Machine-learning estimates, not calculations

compound & functional & remark & result \\
\hline
film of trigonal calcium iodide (0001) on rhombohedral KErS$_{2}$ (0001) & ML-estimated r²SCAN+rVV10 & - & work of separation (WoS) 0.1 J/m^2 \\
film of hcp lutetium (0001) on tetragonal tungsten disilicide (101) & ML-estimated r²SCAN+rVV10 & - & work of separation (WoS) 3.9 J/m^2 \\
I4/mcm CuAl2(211) on Fm-3m Al(111) & ML-estimated r²SCAN+rVV10 & - & work of separation (WoS) 2.2 J/m^2 \\
film of orthorhombic Pd$_{7}$Se$_{4}$ (010) on L21 Co$_{2}$FeAl (111) & ML-estimated r²SCAN+rVV10 & - & work of separation (WoS) 3.1 J/m^2 \\
film of rhombohedral TlErS$_{2}$ (0001) on hafnium oxide (010) (Pbca) & ML-estimated r²SCAN+rVV10 & - & work of separation (WoS) 0.3 J/m^2 \\
barium (110)/palladium monosilicide (111) (MnP type) stack & ML-estimated r²SCAN+rVV10 & this method has passed no lab check, and failed one on pairs that react & interfacial cleavage energy 2.1 J/m^2 \\
film of rhombohedral thallium antimony telluride (0001) on trigonal AgScSe$_{2}$ (10-10) & ML-estimated r²SCAN+rVV10 & - & work of separation (WoS) 0.4 J/m^2 \\
I4/mcm CuAl2(101) on P-62m Pt2Ge(11-21) & ML-estimated r²SCAN+rVV10 & - & work of separation (WoS) 3.2 J/m^2 \\
Pm-3m NbO(100) on Pm-3m LuPd(111) & ML-estimated r²SCAN+rVV10 & - & work of separation (WoS) 3 J/m^2 \\
P4/nmm ZrSiSe(001) on R-3m HgIn(01-12) & ML-estimated r²SCAN+rVV10 & - & work of separation (WoS) 0.5 J/m^2 \\
Cmcm TaB(010) on Cmcm CrB(010) & ML-estimated r²SCAN+rVV10 & - & work of separation (WoS) 5.9 J/m^2 \\
film of trigonal CaMg$_{2}$Bi$_{2}$ (10-11) on orthorhombic dicalcium silicide (100) & ML-estimated r²SCAN+rVV10 & - & work of separation (WoS) 0.9 J/m^2 \\